Lu3O2F5 (#62); ML-r²SCAN shifted to the HSE06 gap; index of refraction n for 589 nm light: 1.72
MgSn2O5 (#63); ML-r²SCAN shifted to the HSE06 gap + spin-orbit coupling; index of refraction n for 589 nm light: 1.86
NiSc2(P2O7)2 (#162); ML-r²SCAN shifted to the HSE06 gap; index of refraction n for 589 nm light: 1.69
Cs3KRb2Br6 (#12); ML-r²SCAN+rVV10 shifted to the HSE06 gap; index of refraction n for 589 nm light: 1.64
H17C17BrO3 (#5); ML-r²SCAN+rVV10 shifted to the HSE06 gap; index of refraction n for 589 nm light: 1.78
AsPS (#1); ML-r²SCAN+rVV10 shifted to the HSE06 gap; index of refraction n for 589 nm light: 3.24
NaIr(SO4)2 (#12); ML-r²SCAN shifted to the HSE06 gap; index of refraction n for 589 nm light: 1.79
InSnMoAsSe2S6 (#121); ML-r²SCAN+rVV10 shifted to the HSE06 gap; index of refraction n for 589 nm light: 3.41
Ba3ZnSe4 (#167); ML-r²SCAN shifted to the HSE06 gap; index of refraction n for 589 nm light: 2.42
CsLuMo2O8 (#13); ML-r²SCAN shifted to the HSE06 gap; index of refraction n for 589 nm light: 2.01
CaTiN2 (#129); ML-r²SCAN shifted to the HSE06 gap; index of refraction n for 589 nm light: 2.91
Rb3KF4 (#65); ML-r²SCAN shifted to the HSE06 gap + spin-orbit coupling; index of refraction n for 589 nm light: 1.42